Learned estimates of DFT results for known or invented materials:

Task: estimate the ML-r2SCAN+rVV10 result for melt-quenched amorphous ZrO2-ZnO (molar ratio 85:15) (remark: a learned potential made the glass).
Answer: density 5.55 g/cm³